{"formula": "ordered Ge0.5Si0.5As", "sg": "Cm", "xc": "ML-r2SCAN+rVV10", "bulk modulus [GPa]": 31}